Estimated by a model fitted to DFT

crystal  method  remark  result
Im-3m Fe (111) on P-3m1 Ag2F (10-10)  ML-estimated r2SCAN+rVV10  -  interface separation energy 2.23 J m⁻²
Pm-3m ErMg (110) on R-3m NaScO2 (10-11)  ML-estimated r2SCAN+rVV10  this method failed a lab check: work of separation  interface separation energy 1.29 J m⁻²
P6_3/mmc Ru (10-10) on Cmcm Zr3AlN (021)  ML-estimated r2SCAN+rVV10  -  interface separation energy 5.22 J m⁻²
Pm-3m KTaO3 (100) on Fm-3m CaO (100)  ML-estimated r2SCAN+rVV10  -  interface separation energy 0.37 J m⁻²
Fm-3m Ac (111) on C2/m CuAl (001)  ML-estimated r2SCAN+rVV10  -  interface separation energy 2.65 J m⁻²
R-3m RbHoO2 (0001) on Fd-3m ZnRh2O4 (111)  ML-estimated r2SCAN+rVV10  -  interface separation energy 1.22 J m⁻²
Fd-3m LaPt2 (110) on Fm-3m LiBr (100)  ML-estimated r2SCAN+rVV10  this method failed a lab check: work of separation  interface separation energy 0.66 J m⁻²
Fm-3m ThN (100) on P6/mmm BaAg5 (11-21)  ML-estimated r2SCAN+rVV10  -  interface separation energy 1.53 J m⁻²
Cmcm Hf3AlN(001) on Fm-3m Co(111)  ML-estimated r2SCAN+rVV10  -  interface separation energy 3.87 J m⁻²
Pm-3m NbRh3(111) on Fm-3m BaS(100)  ML-estimated r2SCAN+rVV10  this method failed a lab check: work of separation  interface separation energy 1.41 J m⁻²
P63/mmc Ru(10-11) on Pnma GeS(100)  ML-estimated r2SCAN+rVV10  this method failed a lab check: work of separation  interface separation energy 2.55 J m⁻²
Im-3m Fe (110) on Fm-3m AgBr (100)  ML-estimated r2SCAN+rVV10  this method failed a lab check: work of separation  interface separation energy 1.37 J m⁻²
Ccce AuSn4 (001) on Fm-3m BaF2 (111)  ML-estimated r2SCAN+rVV10  this method failed a lab check: work of separation  interface separation energy 0.27 J m⁻²
I4/mcm Hf2Si (101) on Pmn2_1 Cu2CdSiSe4 (010)  ML-estimated r2SCAN+rVV10  this method failed a lab check: work of separation  interface separation energy 1.83 J m⁻²
P-3m1 Ag2BaS2(10-11) on I41/a SrMoO4(101)  ML-estimated r2SCAN+rVV10  -  interface separation energy 0.58 J m⁻²
Rh (001) on top of scheelite-type PbWO4 (101)  ML-estimated r2SCAN+rVV10  this method failed a lab check: a work of adhesion's change between two substrates  work of interfacial separation per unit area 1.05 J m⁻²
Na(110) on NbSi2(11−21) (C40 structure)  ML-estimated r2SCAN+rVV10  this method has passed no lab check, and failed one on pairs that react  work of interfacial separation per unit area 1.31 J m⁻²
I4/mcm Mo5Si3 (101) on Fddd TiSi2 (001)  ML-estimated r2SCAN+rVV10  -  interface separation energy 3.85 J m⁻²
P6/mmm ThNi2(0001) on Pbcn W2C(101)  ML-estimated r2SCAN+rVV10  -  interface separation energy 4.75 J m⁻²
Pm-3m HfIr3(111) on R-3m Ge4As2Te7(0001)  ML-estimated r2SCAN+rVV10  this method failed a lab check: work of separation  interface separation energy 1.9 J m⁻²
P63/mmc Co(10-11) on Fm-3m CeO2(111)  ML-estimated r2SCAN+rVV10  this method failed a lab check: work of separation  interface separation energy 1.89 J m⁻²
Cu(001) on TiSi2(001) (C49 structure)  ML-estimated r2SCAN+rVV10  this method has passed no lab check, and failed one on pairs that react  work of interfacial separation per unit area 2.98 J m⁻²
Cmcm TiSi2 (010) on P6_3/mmc Zr (10-11)  ML-estimated r2SCAN+rVV10  -  interface separation energy 4.32 J m⁻²
P63/mmc Dy(10-10) on P63/mmc Mg(0001)  ML-estimated r2SCAN+rVV10  -  interface separation energy 1.53 J m⁻²